compound	symmetry	functional	result
AgInSe2	#14	ML-r²SCAN+rVV10 and r²SCAN	hole Frohlich coupling 0.9
U2CaK3Se6	#62	ML-r²SCAN+rVV10	spin polarisation at Fermi level 100 %